Compound	Space group	Functional	Result
La$_2$Pt$_2$Sn	#127	ML-DFT (r2SCAN)	interband contribution to ε$_2$ at 1.25 eV 25.0
NbPt$_4$Co$_2$	#65	ML-DFT (r2SCAN)	quasi-static Q$_{LSPR}$ (−ε$_1$/ε$_2$) at 633 nm 0.09
Sr$_8$MgP$_6$	#148	ML-r2SCAN with spin–orbit coupling	CB spin-splitting coefficient α 0.0000 eV Å
K$_4$OF$_2$	#14	ML-r2SCAN+rVV10	energy of the next conduction band above the lowest one 1.26 eV